Approximate values: calculated results with some random noise added.

For reference, the approximate r2SCAN+rVV10 with HSE06 band edges VBO (bottom layer − the top layer) for the 2D heterostructure phosphorene/MgPSe3 (remark: this method failed a lab check: barrier for holes) is about -1.08 eV.
In the case of the nitrogen–hydrogen complex (N_i–H_i) in silicon-I, the association energy (energy released on pairing) for neutral pair from neutral constituents from approximate hybrid DFT (HSE06) is about 2.36 eV.
What does approximate HSE06 + SOC give for the segregation energy ΔE_seg vs. bulk of the Ga-doped a-Ti0.50(Si,Ge)0.50/Si0.5Ge0.5 contact (sample 4, dopant on Ge site 9 of the film, next to 5 Ti, 1 Ge and 2 Si)? about -0.85 eV.
Using approximate r2SCAN with HSE06 band edges, we find that the E_F − E_v at the interface for crystalline HfMoN2 on amorphous Al2O3 with 4.5 O/nm² between them (remark: a learned potential made the glass; doubtful) is 3.34 eV.
